{"formula": "Na4SnCl6", "sg": "Cmcm", "case": "neutral Cl vacancy, Cl-rich", "xc": "ML-r²SCAN", "formation energy [eV]": 3.83}